Sr₂Pt₃CuGa₄ in P-4m2 by ML-r2SCAN => heat of formation -0.79 eV/atom
CrWIr in P4/nmm by ML-r2SCAN => heat of formation -0.07 eV/atom
Fe₂Co₂H in P-4m2 by ML-r2SCAN => heat of formation 0.00 eV/atom
Y3Bi6Sb3Se8 in Pmm2 by ML-r2SCAN => heat of formation -0.90 eV/atom
ScZr₁₂Al₃ in P4/mmm by ML-r2SCAN => heat of formation -0.20 eV/atom
Hf₄Mg₃Ag₆C₂O₁₈ in Pna2₁ by ML-r2SCAN => heat of formation -2.19 eV/atom
V₄MoRu in Cmmm by ML-r2SCAN => heat of formation -0.27 eV/atom
BaCr₂RuO₆ in C2/m by ML-r2SCAN+U => heat of formation -2.20 eV/atom
ZrTaCrSe₅ in P4/mnc by ML-r2SCAN => heat of formation -1.02 eV/atom
Cs₃RbBa₅Po(CO₃)₄F₄ in R3m by ML-PBE0 => heat of formation -2.45 eV/atom
Tb2NiIn in Cmcm by ML-r2SCAN => heat of formation -0.48 eV/atom
Nd2YAl10Ge2 in P21212 by ML-r2SCAN => heat of formation -0.38 eV/atom
NbRhZn in Pnma by ML-r2SCAN => heat of formation -0.39 eV/atom
Zn₂SnS₂ in Imm2 by ML-r2SCAN => heat of formation -0.64 eV/atom
La₃Ca₇Al₂ in Cmmm by ML-r2SCAN => heat of formation -0.07 eV/atom
La2Cu3Pd9 in P4/mmm by ML-r2SCAN => heat of formation -0.49 eV/atom